{"compound": "orthorhombic La2Te2Pb8Se7S2", "space_group": "Fddd, orthorhombic", "system": "neutral vacant sulfur site, S-rich conditions", "method": "ML-r2SCAN", "ΔE_f [eV]": 3.22}
{"compound": "monoclinic CoTi6O3", "space_group": "P21/m, monoclinic", "system": "neutral vacant oxygen site, O-rich conditions", "method": "ML-r2SCAN", "ΔE_f [eV]": 5.56}
{"compound": "Sc7Pd3H8", "space_group": "P63mc", "system": "neutral H vacancy, H-rich", "method": "ML-r2SCAN", "ΔE_f [eV]": 1.01}
{"compound": "rhombohedral LiYSeS", "space_group": "R3m, rhombohedral", "system": "neutral vacant yttrium site, Y-rich conditions", "method": "ML-r2SCAN", "ΔE_f [eV]": 8.81}
{"compound": "K4Ru2OBr10", "space_group": "P1", "system": "neutral Br vacancy, Br-rich", "method": "ML-r2SCAN", "ΔE_f [eV]": 1.42}
{"compound": "orthorhombic YAgInSn", "space_group": "Pmmm, orthorhombic", "system": "neutral vacant yttrium site, Y-rich conditions", "method": "ML-r2SCAN", "ΔE_f [eV]": 2.47}
{"compound": "MgZn(TeO3)2", "space_group": "C2/c", "system": "neutral O vacancy, O-rich", "method": "ML-r2SCAN", "ΔE_f [eV]": 3.05}
{"compound": "hexagonal CuRh5", "space_group": "P6322, hexagonal", "system": "neutral vacant rhodium site, Rh-rich conditions", "method": "ML-r2SCAN", "ΔE_f [eV]": 1.48}
{"compound": "Mn5Co5Te8Se8", "space_group": "I4mm", "system": "neutral Co vacancy, Co-rich", "method": "ML-r2SCAN+rVV10", "ΔE_f [eV]": 0.67}
{"compound": "orthorhombic Ca3B7C13", "space_group": "Pmm2, orthorhombic", "system": "neutral vacant carbon site, C-rich conditions", "method": "ML-r2SCAN", "ΔE_f [eV]": 3.33}
{"compound": "Ni2SiTe4", "space_group": "Pm", "system": "neutral Ni vacancy, Ni-rich", "method": "ML-r2SCAN+rVV10", "ΔE_f [eV]": 0.98}
{"compound": "trigonal Tm2ZrN3", "space_group": "P-3m1, trigonal", "system": "neutral vacant nitrogen site, N-rich conditions", "method": "ML-r2SCAN", "ΔE_f [eV]": 4.37}
{"compound": "Ir2TeO6", "space_group": "P42/mnm", "system": "neutral Te vacancy, Te-rich", "method": "ML-r2SCAN", "ΔE_f [eV]": 1.80}
{"compound": "orthorhombic Sr2Ti2SnSO10", "space_group": "Amm2, orthorhombic", "system": "neutral vacant oxygen site, O-rich conditions", "method": "ML-r2SCAN", "ΔE_f [eV]": 3.08}
{"compound": "La11Mg6Sc2Mn3Ga16", "space_group": "Pmmn", "system": "neutral Mn vacancy, Mn-rich", "method": "ML-r2SCAN", "ΔE_f [eV]": 0.55}
{"compound": "Sc10Ga15Fe9O46", "space_group": "C2/m", "system": "neutral Ga vacancy, Ga-rich", "method": "ML-r2SCAN", "ΔE_f [eV]": 0.72}